A fitted model's guesses for possibly hypothetical materials (not calculations).

When the (100) surface of SnSb2N4 (Cmm2) (from the bulk band edges) is calculated with ML-r2SCAN, the E_vac − E_VBM is 5.00 eV.

We ran ML-r2SCAN on the (10-10) surface of SrPb2O6 (P-31m) (from the bulk band edges) and found that its E_vac − E_VBM is 6.65 eV.